Surrogate-model predictions

{"compound": "P63/mmc Ti(10-11)/P-3m1 Ni2In3(10-10) junction", "method": "surrogate r²SCAN+rVV10", "work of separation [J/m²]": 3.87}
{"compound": "Pnnm CrB4(101)/P63/mmc Zr(0001) junction", "method": "surrogate r²SCAN+rVV10", "work of separation [J/m²]": 4.86}
{"compound": "Fm-3m Co(110) on Fd-3m ZnAl2S4(110)", "method": "surrogate r²SCAN+rVV10", "remark": "this method failed a lab check: work of separation", "work of separation [J/m²]": 1.87}
{"compound": "P-6m2 WC(10-10)/Im-3m W(110) junction", "method": "surrogate r²SCAN+rVV10", "work of separation [J/m²]": 6.01}
{"compound": "MgWO4(−111) (wolframite structure)/TiAl(101) interface", "method": "surrogate r²SCAN+rVV10", "remark": "this method failed a lab check: a work of adhesion's change between two substrates", "work of separation [J/m²]": 1.61}
{"compound": "Pm-3m LaSn3(100) on Fm-3m TaN(100)", "method": "surrogate r²SCAN+rVV10", "work of separation [J/m²]": 1.52}
{"compound": "Fd-3m Bi2Ru2O7(110)/P4/nmm ZrS(001) junction", "method": "surrogate r²SCAN+rVV10", "work of separation [J/m²]": 2.19}
{"compound": "P63/mmc NiAs(10-10)/Fd-3m Ca2Ta2O7(110) junction", "method": "surrogate r²SCAN+rVV10", "remark": "this method failed a lab check: work of separation", "work of separation [J/m²]": 0.46}
{"compound": "Fm-3m PtIn2(111)/Pm-3m ScRh3(110) junction", "method": "surrogate r²SCAN+rVV10", "work of separation [J/m²]": 3.17}
{"compound": "Pm-3m CuAu3(100)/I4/m Ga2Te5(101) junction", "method": "surrogate r²SCAN+rVV10", "remark": "this method failed a lab check: work of separation", "work of separation [J/m²]": 1.37}
{"compound": "Pm-3m ZrRu(110)/R-3c AlF3(01-12) junction", "method": "surrogate r²SCAN+rVV10", "remark": "this method failed a lab check: work of separation", "work of separation [J/m²]": 1.04}
{"compound": "R-3m SrCN2(01-12) on P63/mmc K3P(10-10)", "method": "surrogate r²SCAN+rVV10", "work of separation [J/m²]": 0.33}
{"compound": "Fm-3m La(111) on Pnma Sr2Si(010)", "method": "surrogate r²SCAN+rVV10", "remark": "this method failed a lab check: work of separation", "work of separation [J/m²]": 1.39}
{"compound": "C2 Ni5Ge3(100)/I41/amd ZrSiO4(100) junction", "method": "surrogate r²SCAN+rVV10", "remark": "this method failed a lab check: work of separation", "work of separation [J/m²]": 1.05}
{"compound": "P4/mbm KAlF4(001)/Pnna GeAsSe(001) junction", "method": "surrogate r²SCAN+rVV10", "work of separation [J/m²]": 0.13}
{"compound": "Pm-3m TmIn3(110)/Pm-3m MgPd(110) junction", "method": "surrogate r²SCAN+rVV10", "work of separation [J/m²]": 2.22}
{"compound": "Fm-3m Rh(110)/Fm-3m Pt(100) junction", "method": "surrogate r²SCAN+rVV10", "work of separation [J/m²]": 4.26}
{"compound": "I4/mmm Gd2BiO2(101)/Pcca BiGaO3(001) junction", "method": "surrogate r²SCAN+rVV10", "remark": "this method failed a lab check: work of separation", "work of separation [J/m²]": 1.36}
{"compound": "R-3m Bi(0001)/P-3m1 TiS2(0001) junction", "method": "surrogate r²SCAN+rVV10", "remark": "this method failed a lab check: work of separation", "work of separation [J/m²]": 0.46}
{"compound": "Fd-3m NdMg2(100)/Pm-3m YMg(100) junction", "method": "surrogate r²SCAN+rVV10", "work of separation [J/m²]": 1.91}
{"compound": "Pm-3m YMg(110) on P-31m Ta2N(0001)", "method": "surrogate r²SCAN+rVV10", "work of separation [J/m²]": 3.59}
{"compound": "P4/mmm NbRu(110)/P4/mbm Nb3B2(100) junction", "method": "surrogate r²SCAN+rVV10", "work of separation [J/m²]": 5.06}
{"compound": "P-6m2 ZrTe(11-20)/P4/mmm FePt(001) junction", "method": "surrogate r²SCAN+rVV10", "work of separation [J/m²]": 2.8}
{"compound": "P63/mmc Tc(0001)/P4/mmm MnPt(001) junction", "method": "surrogate r²SCAN+rVV10", "work of separation [J/m²]": 4.52}
{"compound": "I4/mcm Ta2B(101)/Im-3m Fe(110) junction", "method": "surrogate r²SCAN+rVV10", "work of separation [J/m²]": 4.57}
{"compound": "P63/m Nb3Se4(11-20) on Fd-3m MgCu2(100)", "method": "surrogate r²SCAN+rVV10", "work of separation [J/m²]": 1.15}
{"compound": "I-42d CuAlTe2(110)/Fm-3m RbH(110) junction", "method": "surrogate r²SCAN+rVV10", "work of separation [J/m²]": 1.07}
{"compound": "P6/mmm YCo5(11-21)/P4/mmm MnAl(001) junction", "method": "surrogate r²SCAN+rVV10", "work of separation [J/m²]": 4.16}
{"compound": "Pm-3m VTc(110)/I4/mmm CsAuCl3(112) junction", "method": "surrogate r²SCAN+rVV10", "remark": "this method failed a lab check: work of separation", "work of separation [J/m²]": 2.41}
{"compound": "P21/c Pt5Se4(001)/Fm-3m Rh(100) junction", "method": "surrogate r²SCAN+rVV10", "work of separation [J/m²]": 2.67}
{"compound": "CuAu(101) on O-ended PdCoO2(0001) (delafossite structure)", "method": "surrogate r²SCAN+rVV10", "remark": "this method has passed no lab check, and failed one on pairs that react", "work of separation [J/m²]": 2.68}
{"compound": "Rh(001) on VC(001) (rock salt structure)", "method": "surrogate r²SCAN+rVV10", "remark": "this method has passed no lab check, and failed one on pairs that react", "work of separation [J/m²]": 3.84}